Estimates only: a machine-learned model predicted what each named method would give, and no value below is a calculation or measurement. Some random noise has been added.

The ML-HSE06 prediction for the pairwise binding energy of the 1NN complex of a single Cd atom replacing Mg with a single Te atom replacing O in MgO (Fm-3m) (remark: all defects neutral) is about 0.52 eV.
In the ML-HSE06 description of CeO2 containing Si occupying one O site and one Ti atom in an interstitial position as nearest neighbours, the defect-pair binding energy (all species neutral, positive for attraction) is about 1.6 eV.
The predicted defect binding energy (pair and separate parts all uncharged, positive means bound) for Sb on the Ga sublattice paired with Sc substituting for Ga at nearest-neighbour distance in β-Ga2O3, using ML-HSE06, is 0.8 eV.
When an extra Au atom between lattice sites and substitutional Co on the Zr site in adjacent positions in the ZrSiO4 (I41/amd) lattice is treated with ML-HSE06, the neutral-pair binding energy (positive when the pair is more stable than its separate neutral parts) is 3.4 eV.
For the H_O substitutional defect directly beside the H interstitial in Al2O3 (R-3c), ML-HSE06 gives the neutral-pair binding energy (positive when the pair is more stable than its separate neutral parts) as 2.89 eV.
Note that the ML-HSE06 pair binding energy (neutral charge states, negative if unbound) for AlAs (F-43m) with Re occupying one Al site sitting right next to a single Pd interstitial is about 0.74 eV.
Next is Te substituting for O in the first coordination shell of Cd at a site normally held by La in La2O3 (P-3m1), where ML-HSE06 puts the defect-pair binding energy (all species neutral, positive for attraction) at 1.50 eV.
Our ML-HSE06 estimate of the pair dissociation energy (energy needed to split the neutral pair into isolated neutral defects) for Se substituting for As with the Hf_i defect as its nearest neighbour in GaAs (F-43m) is about 0.1 eV.
We report the ML-HSE06 neutral-pair binding energy (positive when the pair is more stable than its separate neutral parts) for H on the O sublattice next to the O_i defect in Si2N2O (Cmc21) as about 3.3 eV.
Density functional theory with ML-HSE06 puts the neutral binding energy (referenced to the two isolated neutral defects, positive if pairing is favoured) for a single Mo atom replacing Ga with the Ga vacancy as its nearest neighbour in Ga2O3 at about 2.9 eV.
Density functional theory with ML-HSE06 puts the neutral complex binding energy for one Y atom in place of a host Si atom as a nearest neighbour of Na at an interstitial site in Si3N4 (P63/m) at about 4.7 eV.
The ML-HSE06 pair binding energy (neutral charge states, negative if unbound) for the 1NN complex of the Fe_i defect with a single Ru interstitial in bixbyite Sc2O3 is 0.40 eV.
For a system consisting of a complex of the Se-on-Te substitution and an extra Mn atom between lattice sites at nearest-neighbour separation in zinc-blende ZnTe, the ML-HSE06 binding energy (drop in energy from two distant neutral defects to one neutral pair) is about 0.23 eV.
For a system consisting of the first-neighbour pair formed by substitutional F on the C site and interstitial Zr in 3C-SiC, the ML-HSE06 binding energy (cost of moving the two defects far apart, all species neutral) is 4.1 eV.
Q: What is the ML-HSE06 binding energy (cost of moving the two defects far apart, all species neutral) for zinc-blende BAs with the Al interstitial sitting right next to Sn substituting for B? A: 0.1 eV.
In this work, the pair binding energy (energy of the isolated neutral defects minus that of the neutral pair) for an interstitial Fe atom with the Sb-on-C substitution as its nearest neighbour in 4H-SiC at the ML-HSE06 level is 0.50 eV.
